Estimates, from a fitted model

# ML-estimated bulk modulus [GPa]; ML-estimated room-temperature thermal conductivity [W/m·K]; ML-estimated volume per atom [Å³]
BaTiSi2P2O12, 75, 2.57, 13.16
SrErMn₂O₆, 166, 3.51, 11.11
Al₃Na₂Rh, 59, 22.7, 19.19
ErNO4, 90, 3.62, 11.81
Nb₄Ge₆Ir₇, 223, 4.32, 15.21
Sm₀.₉₈La₀.₀₂, 37.0, 7.9, 33.4
Cr0.98Fe0.02, 155, 30.1, 12.01
Ge₄Se₆SO₂₂, 39.5, 3.49, 13.79
Cs₅S₅Br [Pmn2₁], 14.4, 0.52, 38.5
TbZn₂O₅, 146, 2.86, 12.20
DySrCuFeO₅, 120, 4.15, 12.17
RbAs₃, 13.1, 1.17, 32.9
Na₂CuI₄, 13.4, 0.60, 36.1
TeEuFe4As4, 63, 3.24, 18.04
AgMoO₂, 143, 19.0, 12.68
Al₂Ge₆Pb₃O₁₈, 91, 1.86, 13.39
InCo₅, 153, 31.6, 12.61
Ga₂SiS₅, 39.4, 2.50, 21.9
HfBi, 90, 9.5, 24.6
Sm₂Pt₂O₇, 209, 5.7, 12.45
ZrTa₂O₇, 169, 3.26, 12.23
LaScGa₂O₆, 158, 3.77, 12.09
BaReF₉, 24.7, 0.97, 14.64
CdCu₂O₃, 85, 4.56, 11.51
Co2Pt4O, 233, 15.5, 13.47
KCaPO₄, 62, 2.42, 13.62
InRuS4, 64, 5.8, 19.02
As₂Pd₃Se₈, 20.4, 2.13, 24.1
Cs₂SrH₄, 13.1, 1.50, 25.7
MgZr₂Sb₂O₁₀, 182, 7.9, 11.60
Ba5SrTiTe8, 29.7, 0.53, 37.7
TaVMo, 232, 47.7, 15.86